About these data: all values are estimated by a machine-learned model of the named method and are neither calculated nor measured. Some random noise has been added.

With the surrogate DFT-HSE06 functional, the association energy (> 0 is attractive) for neutral pair from neutral constituents for a defect pair of a H-on-O substitution and an As-on-O substitution in monoclinic Ga2O3 works out to about -0.3 eV.
If surrogate DFT-HSE06 is used for a vacancy of Hf next to interstitial C in HfO2 (Pca21), the resulting binding energy (positive if they attract) (between neutral defects) is about 7.5 eV.
Density functional theory with surrogate DFT-HSE06 puts the binding energy (cost of moving the two defects far apart, all species neutral) for Bi at a site normally held by S next to the S monovacancy in ML WS2 at about 0.8 eV.
Applied to a Bi–La defect pair (Bi_Ga–La_Ga) in gallium monoarsenide, surrogate DFT-HSE06 gives the binding energy E_b for neutral pair from neutral constituents (positive = bound) as 0.94 eV.
For the binding energy (positive if they attract) (between neutral defects) for Si-site Na paired with Si-site La in 4H-SiC, the surrogate DFT-HSE06 value is 0.3 eV.
